Surrogate-model predictions

## interface between Ca (111) and anti-anatase-type Mo$_{2}$N (100)
ML-estimated r2SCAN+rVV10 results
remark: this method has passed no lab check, and failed one on pairs that react
interfacial work of separation: 2.05 J/m2